Estimated by a model fitted to DFT

ML-estimated r2SCAN gives vacancy-assisted As on In sites (with V_In) [-1] in bixbyite In2O3 a kinetic barrier to long-range diffusion of 2.68 eV.
estimated r2SCAN predicts that Li migration by the vacancy mechanism in SiC (F-43m) (3C, on Si's site, paired with a vacancy of Si, charge -2) has a rate-limiting migration barrier of 3.76 eV.
estimated r2SCAN predicts that Pd migration by the interstitial mechanism in InP (F-43m) (zinc-blende, charge +2) has a hopping barrier for long-range diffusion of 0.82 eV.
ML-r2SCAN gives interstitial Sc atoms in charge state +1 in diamond a hopping barrier for long-range diffusion of 2.27 eV.
ML-predicted HSE06 predicts that N on interstitial sites carrying total charge +3 in GeO2 (P42/mnm) (rutile) has an activation energy for migration of 1.52 eV.
surrogate r2SCAN gives interstitial Hf atoms in the +4 charge state in LaAlO3 (R-3c) (rhombohedral) a migration barrier of 2.71 eV.
ML-predicted HSE06 gives Zr(Cd) diffusing via V(Cd) [0] in CdTe (zinc-blende) an activation energy for migration of 1.4 eV.
ML-estimated r2SCAN predicts that F migration by the interstitial mechanism in SrTiO3 (I4/mcm) (tetragonal, charge +1) has a migration energy of 1.86 eV.